formula  symmetry  system  functional  remark  transition level above valence band (0/-1) [eV]
YSbO3  P21/m  O vacancy  ML-DD-RSH-CAM  further charges may be stable  3.1